# Estimates from a network trained on simulations for known or invented materials (not first-principles results)

CsAlZr2Se6 (C2/m)
functional: ML-HSE
estimated energy gap: 1.81 eV